Surrogate-model predictions

## sapphire (alumina), pair made of Se at the O position and Zr at the Al position
ML-estimated hybrid DFT (HSE06) results
complex binding energy for neutral pair from neutral constituents (isolated defects minus complex): 0.37 eV

## alpha-gallium nitride, pair made of antisite Ga on the N sublattice and Be in an interstitial position
ML-estimated hybrid DFT (HSE06) results
complex binding energy for (Ga_N–Beᵢ)•••• from Ga_N•• + Beᵢ•• (isolated defects minus complex): -1.16 eV

## monoclinic hafnium oxide, pair made of Si at the O position and Zr at the Hf position
estimated hybrid DFT (HSE06) results
complex binding energy for (Si_O–Zr_Hf)•• from Si_O•• + Zr_Hf× (isolated defects minus complex): 0.22 eV

## zinc-blende GaP (space group F-43m), Ga on P's site next to Se on P's site
ML-predicted hybrid DFT (HSE06) results
complex binding energy for neutral pair from neutral constituents (isolated defects minus complex): 1.74 eV

## diamond (carbon), pair made of a N substitutional and N in an interstitial position
surrogate hybrid DFT (HSE06) results
complex binding energy for (N_C–Nᵢ)× from N_C• + Nᵢ′ (isolated defects minus complex): 4.12 eV

## cubic calcium fluoride, pair made of C at the Ca position and Mo at the Ca position
ML-estimated hybrid DFT (HSE06) results
complex binding energy for neutral pair from neutral constituents (isolated defects minus complex): 1.87 eV

## zinc-blende CdTe (space group F-43m), Br on Te's site next to interstitial O
surrogate hybrid DFT (HSE06) results
complex binding energy for (Br_Te–Oᵢ)• from Br_Te• + Oᵢ× (isolated defects minus complex): 0.3 eV

## beta-gallium oxide (space group C2/m, no. 12), pair made of a Ga vacancy and F in an interstitial position
ML-predicted hybrid DFT (HSE06) results
complex binding energy for neutral pair from neutral constituents (isolated defects minus complex): 2.17 eV

## zinc-blende GaAs (space group F-43m), F on As's site next to Si on As's site
ML-hybrid DFT (HSE06) results
complex binding energy for Fermi energy at the valence band edge (isolated defects minus complex): 0.65 eV

## HfZrO₄ (HZO) (space group Pc, no. 7), pair made of Co in an interstitial position and Cu in an interstitial position, an ordered alloy
ML-estimated hybrid DFT (HSE06) results
complex binding energy for (Coᵢ–Cuᵢ)••••• from Coᵢ••• + Cuᵢ•• (isolated defects minus complex): -0.72 eV

## wurtzite ZnO (space group P63mc), Fe on Zn's site next to Li on Zn's site
estimated hybrid DFT (HSE06) results
complex binding energy for (Fe_Zn–Li_Zn)× from Fe_Zn• + Li_Zn′ (isolated defects minus complex): 0.59 eV

## ZrSiO₄ (zirconium silicate) (space group I4₁/amd, no. 141), pair made of Zn at the Zr position and Co in an interstitial position
estimated hybrid DFT (HSE06) results
complex binding energy for Fermi energy at the valence band edge (isolated defects minus complex): 1.15 eV

## low quartz (silica), pair made of C at the O position and P at the O position
ML-predicted hybrid DFT (HSE06) results
complex binding energy for neutral pair from neutral constituents (isolated defects minus complex): 3.02 eV

## hexagonal lanthanum oxide (space group P3̄m1, no. 164), pair made of Cl at the O position and N at the O position
ML-predicted hybrid DFT (HSE06) results
complex binding energy for (Cl_O–N_O)••• from Cl_O• + N_O•• (isolated defects minus complex): 0.17 eV

## zinc-blende indium phosphide, pair made of an In vacancy and Co in an interstitial position
estimated hybrid DFT (HSE06) results
complex binding energy for neutral pair from neutral constituents (isolated defects minus complex): 2.65 eV

## wurtzite AlN (space group P63mc), Cl on N's site next to interstitial K
ML-estimated hybrid DFT (HSE06) results
complex binding energy for (Cl_N–Kᵢ)′ from Cl_N× + Kᵢ′ (isolated defects minus complex): 0.85 eV

## hexagonal boron nitride, pair made of Sb at the B position and Li in an interstitial position
ML-estimated hybrid DFT (HSE06) results
complex binding energy for (Sb_B–Liᵢ)• from Sb_B× + Liᵢ• (isolated defects minus complex): 0.94 eV

## zinc-blende SiGe (space group F-43m), P on Si's site next to Pd on Ge's site, an ordered alloy
estimated hybrid DFT (HSE06) results
complex binding energy for Fermi energy at mid-gap (isolated defects minus complex): 0.72 eV

## cubic BAs (space group F-43m), In on B's site next to N on As's site
ML-estimated hybrid DFT (HSE06) results
complex binding energy for neutral pair from neutral constituents (isolated defects minus complex): 1.04 eV

## 2H-tungsten disulfide (space group P6₃/mmc, no. 194), pair made of a W vacancy and Co in an interstitial position
ML-hybrid DFT (HSE06) results
complex binding energy for (V_W–Coᵢ)′ from V_W′′ + Coᵢ• (isolated defects minus complex): 1.84 eV

## zinc-blende aluminum arsenide, pair made of Ca at the Al position and an As vacancy
ML-estimated hybrid DFT (HSE06) results
complex binding energy for (Ca_Al–V_As)× from Ca_Al′ + V_As• (isolated defects minus complex): 1.54 eV

## monoclinic ZrO2 (space group P21/c), Cl on O's site next to Cu on Zr's site
ML-hybrid DFT (HSE06) results
complex binding energy for Fermi level at the host's own trapped hole's level (isolated defects minus complex): 1.59 eV

## 4H-silicon carbide, pair made of Li at the Si position and Li in an interstitial position
estimated hybrid DFT (HSE06) results
complex binding energy for Fermi energy at mid-gap (isolated defects minus complex): 2.38 eV

## InGaZnO₄ (IGZO) (space group P2/m, no. 10), pair made of La at the Zn position and Be in an interstitial position, an ordered alloy
ML-estimated hybrid DFT (HSE06) results
complex binding energy for Fermi energy at the conduction band edge (isolated defects minus complex): -0.41 eV

## rutile tin dioxide, pair made of C at the O position and F in an interstitial position
ML-estimated hybrid DFT (HSE06) results
complex binding energy for neutral pair from neutral constituents (isolated defects minus complex): 2.98 eV

## diamond cubic silicon (space group Fd3̄m, no. 227), pair made of a B substitutional and a Nb substitutional
ML-hybrid DFT (HSE06) results
complex binding energy for (B_Si–Nb_Si)× from B_Si′ + Nb_Si• (isolated defects minus complex): 0.59 eV

## rhombohedral lanthanum aluminate (space group R3̄c, no. 167), pair made of Mg at the Al position and Re at the La position
ML-hybrid DFT (HSE06) results
complex binding energy for (Mg_Al–Re_La)• from Mg_Al′ + Re_La•• (isolated defects minus complex): 0.57 eV

## β-silicon nitride, pair made of Al at the Si position and Y at the Si position
surrogate hybrid DFT (HSE06) results
complex binding energy for (Al_Si–Y_Si)• from Al_Si× + Y_Si• (isolated defects minus complex): 0.51 eV

## Cu2O (space group Pn-3m), I on O's site next to interstitial Ni
estimated hybrid DFT (HSE06) results
complex binding energy for neutral pair from neutral constituents (isolated defects minus complex): 0.48 eV

## CuAu-I ordered InGaAs₂, pair made of Ag at the In position and Lu at the In position, an ordered alloy
ML-estimated hybrid DFT (HSE06) results
complex binding energy for (Ag_In–Lu_In)′′ from Ag_In′′ + Lu_In× (isolated defects minus complex): -0.03 eV

## 2H-MoS2 (space group P63/mmc), Li on Mo's site next to interstitial Na
ML-hybrid DFT (HSE06) results
complex binding energy for Fermi energy at the conduction band edge (isolated defects minus complex): 1.59 eV